Learned estimates of DFT results (not first-principles results).

Task: estimate the ML-r²SCAN+rVV10 result for Sc2PoS2 (Immm, orthorhombic).
Answer: ΔE(VB1–VB2) 0.570 eV

Task: estimate the ML-DFT-r2SCAN result for Al2Ga4Ag6Te3Se9 (P63/mmc, hexagonal).
Answer: ΔE(VB1–VB2) 0.003 eV